Surrogate-model predictions

ML-estimated r2SCAN+rVV10 predicts that tetragonal TaO2(101) with a hexagonal Pd2Ge(11-21) overlayer has a work per unit area to separate the interface into two free surfaces of 2 J/m2. ML-estimated r2SCAN+rVV10 gives tetragonal RbN3(100) with a trigonal PtSe2(0001) overlayer (remark: this method failed a lab check: work of separation) a work per unit area to separate the interface into two free surfaces of 0.26 J/m2. ML-estimated r2SCAN+rVV10 gives rhombohedral Al2O3(0001) with a trigonal TiSe2(0001) overlayer (remark: this method failed a lab check: work of separation) a work per unit area to separate the interface into two free surfaces of 0.45 J/m2. ML-estimated r2SCAN+rVV10 gives TiSi2(001) (C54 structure) with a Cu(001) overlayer (remark: this method has passed no lab check, and failed one on pairs that react) a reversible work per unit area to separate the interface into two free surfaces of 3.15 J/m2. ML-estimated r2SCAN+rVV10 gives Sr-terminated SrZrO3(101) (orthorhombic perovskite type) with a Pb(111) overlayer (remark: this method failed a lab check: a work of adhesion's change between two substrates) a reversible work per unit area to separate the interface into two free surfaces of 0.58 J/m2. ML-estimated r2SCAN+rVV10 gives rock-salt LaBi(100) with a 1T'-MoTe2(001) overlayer a work per unit area to separate the interface into two free surfaces of 0.53 J/m2. ML-estimated r2SCAN+rVV10 gives spinel MgSc2S4(100) with a cubic C(100) overlayer a work per unit area to separate the interface into two free surfaces of 2.43 J/m2. ML-estimated r2SCAN+rVV10 gives fcc Au(110) with a D03 LaMg3(110) overlayer a work per unit area to separate the interface into two free surfaces of 3.34 J/m2.